Properties predicted by machine learning for materials that may not exist (not first-principles results).

When the (110) surface of Sr2CaWN4 [Fddd] (from the bulk band edges) is calculated with ML-DFT (r2SCAN), the electron affinity (EA) is 0.98 eV.